| Formula | Space group | Functional | Formation energy per atom [eV/atom] |
|---|---|---|---|
| La3AlC | Pm-3m | ML-r2SCAN+rVV10 | -0.27 |
| vasilite (Pd$_{16}$S$_{7}$) | - | ML-vdW-DF3-opt2 | -0.36 |
| LiCaHfTaAl$_{2}$O$_{9}$ | P2$_{1}$/c | ML-r2SCAN | -3.29 |
| Gd2Ge2O7 | P1 | ML-r2SCAN | -2.76 |
| HoCoAl$_{2}$ | I4/mmm | ML-r2SCAN | -0.42 |
| Ba$_{3}$La$_{3}$Sc$_{2}$B$_{5}$P$_{5}$ | P6$_{3}$/mcm | ML-r2SCAN | -1.07 |
| Sc$_{3}$Ni$_{2}$Si$_{3}$ | P-1 | ML-r2SCAN | -0.87 |
| Zr$_{3}$PdPt$_{2}$Ga$_{3}$ | P-62m | ML-r2SCAN | -0.99 |